Surrogate-model predictions

- Fd-3m Pd13Te3(100) on Fm-3m VN(100): ML-predicted r2SCAN+rVV10 ideal work of separation (W$_{sep}$) 1.97 J m⁻²
- P63/mmc Hf2S(10-10) on I-4 Ti3Ge(101): ML-predicted r2SCAN+rVV10 ideal work of separation (W$_{sep}$) 3.17 J m⁻²
- Im$\bar{3}$m Ra(100)/P4$_2$/n Hf$_3$Ge(110) stack: ML-predicted r2SCAN+rVV10 ideal work of separation (W$_{sep}$) 1.44 J m⁻²
- Pm-3m BaZrO3(100) on P4/nmm BaZrN2(001): ML-predicted r2SCAN+rVV10 ideal work of separation (W$_{sep}$) 2.76 J m⁻²